Estimated by a model fitted to DFT

{"compound": "TiC", "space_group": "Fm-3m", "system": "Zr_C–V_C complex, rock-salt", "method": "surrogate r2SCAN", "migration enthalpy [eV]": 4.87}
{"compound": "LaAlO3", "space_group": "R-3c", "system": "Ni migration by the interstitial mechanism, rhombohedral, charge 0", "method": "estimated r2SCAN", "activation energy for migration [eV]": 1.23}
{"compound": "Si", "system": "0 state of Ru on Si moving with a neighbouring V_Si, diamond-cubic", "method": "ML-r2SCAN", "migration enthalpy [eV]": 1.79}
{"compound": "YOF", "space_group": "R-3m", "system": "vacancy-mediated W diffusion, rhombohedral, on Y's site, paired with a vacancy of Y, charge 0", "method": "surrogate r2SCAN", "rate-limiting migration barrier [eV]": 3.62}
{"compound": "MgO", "space_group": "Fm-3m", "system": "interstitial carbon diffusion, rock-salt, charge +2", "method": "estimated r2SCAN", "migration barrier [eV]": 2.28}
{"compound": "AlAs", "system": "diffusing Zn interstitials in charge state +2, zinc-blende", "method": "ML-predicted r2SCAN", "kinetic barrier to long-range diffusion [eV]": 0.56}
{"compound": "Rh", "space_group": "Fm-3m", "system": "Ga hopping via vacancies, fcc, on Rh's site, paired with a vacancy of Rh", "method": "estimated r2SCAN", "energy barrier for diffusion (excluding formation) [eV]": 1.71}
{"compound": "SiC", "space_group": "P63mc", "system": "interstitial In atom carrying total charge +3, 4H", "method": "ML-r2SCAN", "energy barrier for diffusion (excluding formation) [eV]": 2.08}
{"compound": "C", "space_group": "Fd-3m", "system": "vacancy-mediated Pt diffusion, diamond-cubic, on C's site, paired with a vacancy of C, charge 0", "method": "ML-HSE06", "diffusion barrier [eV]": 8.47}
{"compound": "SrTiO3", "system": "interstitially diffusing In carrying total charge +1, tetragonal", "method": "surrogate r2SCAN", "migration energy [eV]": 1.06}
{"compound": "HfO2", "space_group": "P21/c", "system": "Co(i) [+1], monoclinic", "method": "ML-estimated HSE06", "migration enthalpy [eV]": 3.02}
{"compound": "Al2O3", "space_group": "R-3c", "system": "Si migration by the interstitial mechanism, corundum, charge +2", "method": "ML-estimated r2SCAN", "diffusion barrier [eV]": 2.53}